# Neural-network predictions for possibly hypothetical materials (not first-principles results)

a-Ta₀.₃Ge₀.₃₆Sb₀.₁₄Se₀.₂ / ML-DFT (r2SCAN) (remark: a learned potential made the glass) / dielectric constant κ (static) 21.5
amorphous Ti83Te17 oxide / ML-DFT (r2SCAN) (remark: a learned potential made the glass) / dielectric constant κ (static) 28.8
a-Sn₀.₅₉In₀.₂₂Hf₀.₁₉O₁.₈₉ / ML-DFT (r2SCAN) (remark: a learned potential made the glass) / dielectric constant κ (static) 15.7
a-Sn₀.₅₅Si₀.₂₈In₀.₁₇O₁.₉₁₅ / ML-DFT (r2SCAN) (remark: a learned potential made the glass) / dielectric constant κ (static) 11.5
a-Si–C (54 at.% Si and 46 at.% C, density 2.670 g/cm³) / ML-DFT (r2SCAN) (remark: a learned potential made the glass) / dielectric constant κ (static) 14.1
a-Nb₀.₇₁Hf₀.₁₅Y₀.₁₄O₂.₂₈₅ / ML-DFT (r2SCAN) (remark: a learned potential made the glass) / dielectric constant κ (static) 21.6
amorphous zirconium hafnium lanthanum oxynitride (Hf/(Zr+Hf+La) = 0.45, La/(Zr+Hf+La) = 0.1, N/(N+O) = 0.41) / ML-DFT (r2SCAN) (remark: a learned potential made the glass) / dielectric constant κ (static) 26.3
a-Ti₀.₆₇W₀.₂₁Nb₀.₁₂O₂.₂₇ / ML-DFT (r2SCAN) (remark: a learned potential made the glass) / dielectric constant κ (static) 23.9
amorphous aluminum strontium oxynitride (Sr/(Al+Sr) = 0.03, N/(N+O) = 0.79) / ML-DFT (r2SCAN) (remark: a learned potential made the glass) / dielectric constant κ (static) 10.2
amorphous Nb58Si23Ba19 oxide / ML-DFT (r2SCAN) (remark: a learned potential made the glass) / dielectric constant κ (static) 15.1
amorphous Se88Si12 oxide / ML-DFT (r2SCAN) (remark: a learned potential made the glass) / dielectric constant κ (static) 8.9
amorphous gallium boron aluminum oxynitride (B/(Ga+B+Al) = 0.26, Al/(Ga+B+Al) = 0.08, N/(N+O) = 0.2) / ML-DFT (r2SCAN) (remark: a learned potential made the glass) / dielectric constant κ (static) 9.7
amorphous Nb52W48 oxide / ML-DFT (r2SCAN) (remark: a learned potential made the glass) / dielectric constant κ (static) 15.5
amorphous tellurium silicon oxynitride (Si/(Te+Si) = 0.31, N/(N+O) = 0.58) / ML-DFT (r2SCAN) (remark: a learned potential made the glass) / dielectric constant κ (static) 16.9
a-B-N-H-Si (15 at.% N, 11 at.% H and 8 at.% Si, balance B, density 1.953 g/cm³) / ML-DFT (r2SCAN) (remark: a learned potential made the glass) / dielectric constant κ (static) 10.4
a-Ta₀.₃₈Hf₀.₃₃La₀.₂Y₀.₀₉O₂.₀₄₅ / ML-DFT (r2SCAN) (remark: a learned potential made the glass) / dielectric constant κ (static) 20.1